Estimated by a model fitted to DFT

With ML-predicted HSE06, we obtain for the 1NN complex of one In atom in place of a host Cu atom with Nb occupying one Cu site in Cu2O (Pn-3m) a binding energy for In_Cu(+1) + Nb_Cu(+2) → In_Cu–Nb_Cu(+3) of -0.88 eV.

Calculations on one O atom in place of a host Se atom with interstitial Be as its nearest neighbour in 2H-WSe2 with surrogate HSE06 yield a binding energy (positive if they attract) (O_Se(0) + Be_i(0) → O_Se–Be_i(0)) of 0.27 eV.

Calculations on interstitial Ni paired with Ag at a site normally held by Zn at nearest-neighbour distance in wurtzite ZnO with estimated HSE06 yield a binding energy of the pair in charge state 0 of 1.04 eV.

Calculations on Mg on the Sn site beside substitutional B on the Sn sublattice in rutile SnO2 with surrogate HSE06 yield an energy released by the reaction B_Sn(+1) + Mg_Sn(0) → B_Sn–Mg_Sn(+1) of 1.55 eV.

With estimated HSE06, we obtain for a nearest-neighbor pair of a P atom occupying an O site and Mg in place of one Al atom in α-Al2O3 a binding energy (attraction positive) for Mg_Al(-1) + P_O(+5) → Mg_Al–P_O(+4) of 3.04 eV.

Calculations on the nearest-neighbour pair of C on the Ga sublattice and an extra C atom between lattice sites in α-GaN with ML-estimated HSE06 yield a binding energy (positive if they attract) (C_Ga(+1) + C_i(0) → C_Ga–C_i(+1)) of 2.98 eV.

With ML-estimated HSE06, we obtain for a nearest-neighbor pair of a Mn_i interstitial and a H interstitial in silicon a binding energy of the pair in charge state 0 of 1.9 eV.

Calculations on Al on W's site next to Ti on W's site in bulk 2H-WS2 with ML-estimated HSE06 yield a defect-pair binding energy for Al_W(-1) + Ti_W(0) → Al_W–Ti_W(-1) of 0.14 eV.